Surrogate-model predictions

{"compound": "film of trigonal TiSe₂(0001) on rhombohedral NdAlO₃(0001)", "method": "ML-estimated r²SCAN+rVV10", "remark": "this method failed a lab check: work of separation", "work of separation W_sep [J m⁻²]": 0.43}
{"compound": "film of hexagonal NbB₂(101̄1) on hexagonal Ru(101̄1)", "method": "ML-estimated r²SCAN+rVV10", "work of separation W_sep [J m⁻²]": 4.56}
{"compound": "interface between La(001) and WB(110) (α-MoB type)", "method": "ML-estimated r²SCAN+rVV10", "remark": "this method has passed no lab check, and failed one on pairs that react", "work of separation W_sep [J m⁻²]": 2.91}
{"compound": "Pm-3m HfRu(100) on Cmcm CaPtO3(011)", "method": "ML-estimated r²SCAN+rVV10", "remark": "this method failed a lab check: work of separation", "work of separation W_sep [J m⁻²]": 6.36}
{"compound": "R-3m HgIn(10-14) on Im-3m Ta(100)", "method": "ML-estimated r²SCAN+rVV10", "work of separation W_sep [J m⁻²]": 2.75}
{"compound": "P4/nmm HfSiS(001) on P6222 NbGe2(0001)", "method": "ML-estimated r²SCAN+rVV10", "work of separation W_sep [J m⁻²]": 1.04}
{"compound": "film of hexagonal Co(101̄0) on fcc Au(100)", "method": "ML-estimated r²SCAN+rVV10", "work of separation W_sep [J m⁻²]": 3.03}
{"compound": "film of cubic GaP(110) on trigonal CaZn₂P₂(0001)", "method": "ML-estimated r²SCAN+rVV10", "work of separation W_sep [J m⁻²]": 0.57}